Neural-network predictions for real and hypothetical materials.

crystal  symmetry  system  functional  remark  result
RbAl2AgBi4O10  C2/c  -  ML-HSE06  -  predicted band gap 3.18 eV
Ti2TaN  Cmmm  -  ML-r2SCAN  -  predicted band gap 0.00 eV
SrCaSe2  P4/nmm  Br on Se's site  ML-r²SCAN+rVV10 with HSE06 band edges  further charges may be stable  transition level above valence band (+1/0) 2.95 eV
P213 CoSi(110) on P63/mmc MoTe2(0001), fit 2  -  -  ML-r²SCAN+rVV10  this method failed a lab check  work of separation 0.61 J/m²
Pt(110) [Fm-3m] grown on CoAl2O4(100) [Fd-3m], coincidence cell 2  -  -  ML-r²SCAN+rVV10  this method failed a lab check  work of separation 1.95 J/m²
amorphous Si66Hf34 oxide  -  -  ML-r2SCAN  a learned potential made the glass  static dielectric constant 6.81
monolayer PtTe2 on Au(111)  -  -  ML-r²SCAN+rVV10 with HSE06 band edges  this method failed a lab check  electron barrier 0.74 eV
amorphous Si35S38Te27  -  -  ML-r²SCAN with HSE06's shift  a learned potential made the glass; this method failed a lab check  predicted Tauc gap 1.89 eV
Cu3SnPd3Au  Imm2  -  ML-r2SCAN  -  plasma frequency 5.85 eV
Ir(111) [Fm-3m]/GaSb(111)B [F-43m] interface, coincidence cell 4  -  -  ML-r²SCAN+rVV10 with HSE06 band edges  this method failed a lab check  electron barrier 0.57 eV
Cu3Co4Pd2In3 (11-20) surface  P-3m1  -  ML-r2SCAN  -  work function 4.60 eV
Sr3W2O9  C2/c  Y on Sr's site  ML-r²SCAN with HSE06 band edges  further charges may be stable  transition level above valence band (+1/0) 3.73 eV